lithium aluminum diselenide (LiAlSe2) [#122], (110) slab
functional: an ML model of the study of adsorption in HSE06 (starting from r²SCAN's structures)
adsorption energy of H by HSE06: 1.13 eV

Sr3In [Pm-3m], (110) surface
functional: ML-BEEF-vdW, on RPBE's structures
adsorption energy of H by BEEF-vdW: -0.59 eV

(10-10) PuSc3Be2 surface [#191]
functional: ML-RPBE
adsorption energy of O by RPBE: -3.23 eV

(001) Hf4CoSi7Pd28 surface [#107]
functional: an ML model of the study of adsorption in HSE06 (starting from r²SCAN's structures)
adsorption energy of S by HSE06: -1.38 eV

(100) Co4Sn3Te5 surface [#4]
functional: an ML model of the study of adsorption in HSE06 (starting from r²SCAN's structures)
adsorption energy of S by HSE06: -0.30 eV

Te2O7 [P21/c], (100) surface
functional: ML-RPBE
adsorption energy of H by RPBE: -1.57 eV

(20-21) Sr3Ti9As4N8 surface [#189]
functional: ML-RPBE
adsorption energy of H by RPBE: -0.62 eV

(001) In3Fe8Si6Ni21Ir surface [#139]
functional: ML-r²SCAN
adsorption energy of H by r2SCAN: -0.20 eV